junction between Ba0.5Ca0.5ZrO3 and K0.5Na0.5TaO3, (001) orientation, at the in-plane lattice constant of LaInO3 by an ML model of a dielectric-dependent hybrid + spin-orbit coupling (remark: this method failed a lab check) → hole barrier from the first layer into the second -0.49 eV